Approximate values from a learned model for known or invented materials:

ML-HSE06 + SOC gives GaSb/Al0.0625Ga0.9375As0.3125Sb0.6875 on InAs(001) (remark: this method failed a lab check) a hole barrier from the first layer into the second of 0.09 eV.

ML-HSE06 + SOC predicts that GaAs/AlN on In0.1875Ga0.8125N(0001) (remark: this method failed a lab check) has a hole barrier from the first layer into the second of 1.53 eV.

ML-HSE06 + SOC predicts that InP/Al0.625Ga0.375As0.25Sb0.75 on GaSb(110) (remark: this method failed a lab check) has a hole barrier from the first layer into the second of -0.56 eV.

ML-HSE06 + SOC gives the AlSb$_{0.6875}$As$_{0.3125}$/Ga$_{0.9375}$Al$_{0.0625}$Sb interface on GaSb(001) (remark: this method failed a lab check) a hole barrier from the first layer into the second of -0.52 eV.